AlF2P3O10·2H2O (#13) | ML-r2SCAN+rVV10 | mh*: 9.4 m₀
GeNb3O16TcY3 (#12) | ML-r²SCAN | mh*: 9.7 m₀
CuInSe4Zn2 (#82) | ML-r2SCAN+rVV10 | mh*: 0.78 m₀
GaGe2NaO6 clinopyroxene | ML-r²SCAN | mh*: 4.1 m₀
magnesium selenide (#186) | ML-r²SCAN | mh*: 1.54 m₀
Cl3H4PSn (#160) | ML-HSE06 with spin-orbit coupling where it matters, averaged at 300 K, over all directions | average hole effective mass (HSE06): 0.40 m₀
trimagnesium phosphate (#15) | ML-r²SCAN | mh*: 7.6 m₀
AcFrPo2 (#166), carriers: holes | ML-HSE06 with spin-orbit coupling where it matters, averaged at 300 K, over all directions | average hole effective mass (HSE06): 0.66 m₀
Ca2MoO6Ta (#14) | ML-r2SCAN+U | mh*: 4.2 m₀
Sr2TbBiO6 (P21/c) | ML-r²SCAN | mh*: 3.9 m₀
BaBi2O4 (Fdd2) | ML-r²SCAN | mh*: 2.24 m₀
Ba2Sr2Ca3Cd3F20 (I-4m2) | ML-r²SCAN | mh*: 6.4 m₀
C9H16O4 (#15) | ML-r²SCAN | mh*: 10.4 m₀
F12Hf3K2O (#166) | ML-r²SCAN | mh*: 21.1 m₀
Ba3S12Sc2Si3 (#230) | ML-r²SCAN | mh*: 1.72 m₀
Na8RuO6 (I41/a) | ML-r²SCAN | mh*: 26.3 m₀
Al8SbP7 (F-43m) | ML-r²SCAN | mh*: 0.60 m₀
CsCuSiS4 (I4/mcm) | ML-r²SCAN | mh*: 2.93 m₀
Li2MgSe4Zr (#10) | ML-r²SCAN | mh*: 0.68 m₀
KGe2Br5 (I4/mcm) | ML-r2SCAN+rVV10 | mh*: 2.21 m₀
YZr2Pt3Sb3Te (Cc) | ML-r²SCAN | mh*: 0.61 m₀
CdCs7LaSe6 (#146) | ML-r2SCAN+rVV10 | mh*: 7.0 m₀
CuGd2NaS4 (#63) | ML-r²SCAN | mh*: 1.24 m₀
C6H4Cl2CoB2 (#62) | ML-r2SCAN+rVV10 | mh*: 8.0 m₀
HO6Sr2Y (#1) | ML-r²SCAN | mh*: 4.4 m₀
Ca3PbS4 (#15) | ML-r2SCAN+rVV10 | mh*: 0.64 m₀
CsGeOSe2Tl (#12) | ML-r2SCAN+rVV10 | mh*: 1.22 m₀
BaCr2CuO8 (#19) | ML-r2SCAN+U | mh*: 14.3 m₀
FFeO3Ta (#11) | ML-r2SCAN+U | mh*: 33 m₀
SrSi2H10 (C2/c) | ML-r²SCAN | mh*: 1.45 m₀
BeH12Li6Mg2 (#69) | ML-r²SCAN | mh*: 1.00 m₀
Cr3Se5Tl (#12) | ML-r²SCAN | mh*: 1.09 m₀